Surrogate-model predictions

With ML-HSE06, we obtain for As substituting for N directly beside P on the B sublattice in h-BN [P63/mmc] (remark: shallow levels aren't counted) a E(-1/-2) − E_VBM of 5.08 eV.

With estimated HSE06, we obtain for the O interstitial in the first coordination shell of an interstitial Be atom in diamond cubic Si [Fd-3m] (remark: shallow levels aren't counted) a transition level above valence band (+2/0) of 0.46 eV.

Calculations on the As_O-Hf_Ga pair in beta-Ga2O3 [C2/m] with estimated HSE06 (remark: shallow levels aren't counted) yield a transition level above valence band (+4/+2) of 1.3 eV.

With estimated HSE06, we obtain for a Ni_Zr substitution paired with an O_i interstitial in monoclinic ZrO2 [P21/c] (remark: shallow levels aren't counted) an energy of the +2/+1 transition above the valence band top of 0.86 eV.

Calculations on Ti on Al's site next to interstitial N in zinc-blende AlAs with surrogate HSE06 (remark: shallow levels aren't counted) yield a transition level above valence band (0/-1) of 1.66 eV.

With estimated HSE06, we obtain for a cadmium atom occupying a germanium site paired with fluorine on the oxygen site in quartz-type GeO2 (remark: shallow levels aren't counted) a 0/-1 charge-state transition energy above the VBM of 1.8 eV.

Calculations on Fe at a site normally held by Mo and Zn on the Mo sublattice on neighbouring sites in molybdenite (MoS2) [P63/mmc] with ML-predicted HSE06 (remark: shallow levels aren't counted) yield a ε(0/-1) − E_V of 0.32 eV.

Calculations on B on the Ge sublattice directly beside the Na-on-Ge substitution in germanium with ML-HSE06 (remark: shallow levels aren't counted) yield a transition level for -2/-3 relative to the VBM of 0.74 eV.

Calculations on the F_O-Li_Al complex in α-Al2O3 with surrogate HSE06 (remark: shallow levels aren't counted) yield a transition level for +1/0 relative to the VBM of 0.88 eV.

With surrogate HSE06, we obtain for a vacancy of Si next to interstitial Ni in SiGe, ordered as zinc blende (the real alloy is random) (remark: shallow levels aren't counted) a 0/-1 level relative to the VBM of 0.36 eV.

With ML-HSE06, we obtain for the Ge_Zr-Mg_Zr pair in HfZrO4 [Pc] (an ordered alloy) (remark: shallow levels aren't counted) a -2/-4 level, VBM-referenced of 4.43 eV.

With ML-HSE06, we obtain for the Ti_Hf-H_i pair in baddeleyite-type HfO2 (remark: shallow levels aren't counted) a thermodynamic -2/-3 level above the valence band of 5.58 eV.

With ML-estimated HSE06, we obtain for Ca on Si's site next to Sn on Si's site in orthorhombic Si2N2O (remark: shallow levels aren't counted) a ε(0/-1) − E_V of 1.87 eV.

Calculations on substitutional Mn on the Al site adjacent to a single N interstitial in wurtzite AlN with surrogate HSE06 (remark: shallow levels aren't counted) yield a transition level for +2/+1 relative to the VBM of 0.57 eV.

With ML-estimated HSE06, we obtain for As on O's site next to Ba on Ti's site in tetragonal SrTiO3 (remark: shallow levels aren't counted) a transition level above valence band (+3/+1) of 1.64 eV.

Calculations on Ca on Si's site next to interstitial O in β-Si3N4 [P63/m] with estimated HSE06 (remark: shallow levels aren't counted) yield a -2/-4 level, VBM-referenced of 3.57 eV.

Calculations on the nearest-neighbour configuration of an interstitial Co atom and Li at a site normally held by La in hexagonal La2O3 [P-3m1] with ML-predicted HSE06 (remark: shallow levels aren't counted) yield a -2/-3 level, VBM-referenced of 5.05 eV.

With surrogate HSE06, we obtain for a vacant Cd site with the N interstitial as its nearest neighbour in zinc-blende CdTe (remark: shallow levels aren't counted) a (0/-1) level measured from the valence band maximum of 0.8 eV.

With estimated HSE06, we obtain for Ga occupying one O site adjacent to Re on the Zn sublattice in wurtzite ZnO (remark: shallow levels aren't counted) a transition level above valence band (+4/+2) of 0.32 eV.

With surrogate HSE06, we obtain for the 1NN complex of Cu at an interstitial site with a single Sn atom replacing Zn in zinc-blende ZnS (remark: shallow levels aren't counted) a thermodynamic charge transition level (+1/-1) from the valence band of 2.78 eV.

With estimated HSE06, we obtain for C on Ga's site next to Hf on Ga's site in wurtzite GaN [P63mc] (remark: shallow levels aren't counted) a +2/+1 charge-state transition energy above the VBM of 2.68 eV.

With ML-HSE06, we obtain for interstitial Cr next to interstitial Ni in C [Fd-3m] (remark: shallow levels aren't counted) a (+1/0) level measured from the valence band maximum of 3.14 eV.

With ML-HSE06, we obtain for a complex of Ca substituting for In and a vacant O site at nearest-neighbour separation in bixbyite In2O3 (remark: shallow levels aren't counted) an energy of the +2/+1 transition above the valence band top of 0.07 eV.

Calculations on the Li_i-O_i complex in α-quartz SiO2 with surrogate HSE06 (remark: shallow levels aren't counted) yield an energy of the 0/-1 transition above the valence band top of 3.18 eV.